Within ML-r2SCAN+rVV10 shifted to the HSE06 gap, B2F8H14N2Y8 (space group P21/c, #14) is found to have an onset of direct absorption at 10 per μm of 1.63 eV.
Ba5S4Te (space group I4/m, #87) was studied in ML-r2SCAN+rVV10 shifted to the HSE06 gap, where its onset of direct absorption at 10 per μm equals 3.29 eV.
Sc2CdSe4 (space group Pnma) was studied in ML-r2SCAN shifted to the HSE06 gap, where its onset of direct absorption at 10 per μm equals 2.84 eV.
Within ML-r2SCAN+U shifted to the HSE06 gap, Cl6FrK2Pa (space group C2/m, #12) is found to have an onset of direct absorption at 10 per μm of 2.89 eV.
GeORa3 (space group Imma, #74) was studied in ML-r2SCAN+rVV10 shifted to the HSE06 gap, where its onset of direct absorption at 10 per μm equals 1.05 eV.
Ba3BrInTe4 (space group I4/mcm, #140) was studied in ML-r2SCAN+rVV10 shifted to the HSE06 gap, where its onset of direct absorption at 10 per μm equals 3.19 eV.
Ba2BiBr (space group R-3m, #166) was studied in ML-r2SCAN shifted to the HSE06 gap + SOC, where its onset of direct absorption at 10 per μm equals 1.69 eV.
Within ML-r2SCAN+rVV10 shifted to the HSE06 gap, Ga2Se5 (space group Cc) is found to have an onset of direct absorption at 10 per μm of 2.64 eV.
I5Na4Tl (space group Immm, #71) was studied in ML-r2SCAN shifted to the HSE06 gap + SOC, where its onset of direct absorption at 10 per μm equals 3.59 eV.
Within ML-r2SCAN shifted to the HSE06 gap, Ag3HfO11RhW2 (space group Cc, #9) is found to have an onset of direct absorption at 10 per μm of 3.35 eV.
Cs4(NH2)2S (space group P4/mbm) was studied in ML-r2SCAN+rVV10 shifted to the HSE06 gap, where its onset of direct absorption at 10 per μm equals 4.04 eV.
S18Sb8Si3Zn2 (space group P2/c, #13) was studied in ML-r2SCAN+rVV10 shifted to the HSE06 gap, where its onset of direct absorption at 10 per μm equals 2.63 eV.
Within ML-r2SCAN+rVV10 shifted to the HSE06 gap, Ba8H2OSb4 (space group I4/mmm, #139) is found to have an onset of direct absorption at 10 per μm of 2.10 eV.
Within ML-r2SCAN shifted to the HSE06 gap, LaLi3O3 (space group I4cm, #108) is found to have an onset of direct absorption at 10 per μm of 5.87 eV.
AsCuNa2Se4 (space group I-4, #82) was studied in ML-r2SCAN shifted to the HSE06 gap, where its onset of direct absorption at 10 per μm equals 1.87 eV.
Tl2Hg3Cl8 (space group C2/m) was studied in ML-r2SCAN+rVV10 shifted to the HSE06 gap, where its onset of direct absorption at 10 per μm equals 4.34 eV.